Surrogate-model predictions

Within estimated r²SCAN+rVV10, the hexagonal MgB2 (10-10)/tetragonal MoSi2 (101) interface is found to have a work per unit area to separate the interface into two free surfaces of 3.72 J/m².